# Surrogate-model predictions for possibly hypothetical materials

Pb3Cu3(TeO6)(VO4)2 in P321 by ML-r2SCAN meta-GGA -> Young modulus 69 GPa
Cd6Cu3Si3Zr16 in #22 by ML-r2SCAN meta-GGA -> lowest bulk plasmon energy 15.0 eV
Zn2AuAg in P4/mmm by ML-r2SCAN meta-GGA -> (ρλ)_max (worst transport axis) 9.0 ×10⁻¹⁶ Ω m²
amorphous Hf37P35Si28 oxynitride with 12% N by ML-r2SCAN+rVV10 (remark: a learned potential made the glass) -> ⟨CN_cation⟩ 4.70
Ga9Mg3S2 in #71 by ML-r2SCAN meta-GGA -> localized surface plasmon resonance quality factor −ε_1/ε_2 at 633 nm 0.13
grossite calcium dialuminate (110)/tetragonal bismuth oxyselenide (103) junction by ML-r2SCAN+rVV10 -> interface dipole potential step ΔV -0.22 eV
Au4Ba24Ca7Y in #71 by ML-r2SCAN meta-GGA -> lowest bulk plasmon energy 6.4 eV
CaH8Mg2Mn in #164 by ML-r2SCAN meta-GGA -> hole eff. mass (ab plane) 4.5 mₑ
Ca2Pd3PtRu in #12 by ML-r2SCAN meta-GGA -> predicted SOC-corrected band gap 0.00 eV
O8RuSe2 in #12 by ML-r2SCAN+rVV10 -> largest phonon band gap 137 cm-1
CuGe2NiO6 in #2, (001) surface, from the bulk band edges by ML-HSE06 hybrid DFT -> EA 4.88 eV
CrIr2Mg2 in #20 by ML-r2SCAN meta-GGA -> SOC-corrected cohesive energy 4.24 eV per atom
NpO12Ta6 in #148 by ML-r2SCAN meta-GGA -> abs((N_↑ − N_↓)/(N_↑ + N_↓)) at E_F 68.7 %
CoAs2 in Pbca by ML-r2SCAN+rVV10 -> highest zone-centre LO frequency 338 cm-1
AgBr6Cs2Eu in #225 by ML-r2SCAN+rVV10 -> imaginary dielectric function ε_2 (interband only) at 2 eV 0.448
La14YZr2B3W in R-3m by ML-r2SCAN meta-GGA -> lowest bulk plasmon energy 10.8 eV